## InₓGa₁₋ₓAs (x = 0.5625)/In₀.₅Al₀.₅As₀.₆₂₅Sb₀.₃₇₅ heterojunction, pseudomorphic on GaAs(001)
ML-HSE06 + SOC results
predicted energy gap of In₀.₅₆₂₅Ga₀.₄₃₇₅As: 0.68 eV

## Al12 Ba1 Li4 N16 Sr3 (space group Pmc2₁)
ML-r²SCAN+rVV10 results
electron effective mass m_e* along the c direction: 0.89 mₑ